{"compound": "NbN/CdS (000-1) Schottky contact", "method": "ML-r2SCAN meta-GGA", "interfacial energy [J m-2]": -0.20}
{"compound": "Ta₂Se/β-Ga₂O₃ (001) Schottky contact", "method": "ML-r2SCAN meta-GGA", "interfacial energy [J m-2]": -0.56}
{"compound": "W/O-terminated diamond (001) Schottky contact", "method": "ML-r2SCAN meta-GGA", "interfacial energy [J m-2]": -1.44}
{"compound": "InBi on 6H-SiC(000-1)", "method": "ML-r2SCAN meta-GGA", "interfacial energy [J m-2]": 1.85}